Estimates for ideal, clean interfaces

| Crystal | Functional | Remark | Work of separation [J/m²] |
|---|---|---|---|
| cubic ZrO2(111) with an Ag2SeO4(001) overlayer | ML-predicted r2SCAN+rVV10 | - | 1.24 |
| Pb(001)/Zr-terminated aluminium diboride-structured ZrB2(0001) interface | ML-predicted r2SCAN+rVV10 | this method has passed no lab check, and failed one on pairs that react | 2.48 |
| TaON(100) with an InPO4(011) overlayer | ML-predicted r2SCAN+rVV10 | - | 1.44 |
| KZnF3(100) with a V3Ge(100) overlayer | ML-predicted r2SCAN+rVV10 | this method failed a lab check: work of separation | 1.72 |
| NiSi(111) with a Cd(0001) overlayer | ML-predicted r2SCAN+rVV10 | - | 1.98 |
| P4/mbm V3B2(100) on P63/mmc InSe(0001) | ML-predicted r2SCAN+rVV10 | this method failed a lab check: work of separation | 1.86 |
| TiPtSn(110) with a ZnRh2O4(110) overlayer | ML-predicted r2SCAN+rVV10 | - | 3.97 |
| Pm-3m LaZn(111) on P63/mmc Na3Sb(10-10) | ML-predicted r2SCAN+rVV10 | this method failed a lab check: work of separation | 0.9 |
| W5Si3(110) with a V3Sb(110) overlayer | ML-predicted r2SCAN+rVV10 | - | 5.7 |
| TiTc(110) with an YNi2(111) overlayer | ML-predicted r2SCAN+rVV10 | - | 3.37 |
| AlB2-type YSi2(10-10) with an IrO2(110) overlayer | ML-predicted r2SCAN+rVV10 | - | 3.45 |
| Mg2Si(111) with a RbYS2(10-14) overlayer | ML-predicted r2SCAN+rVV10 | - | 0.62 |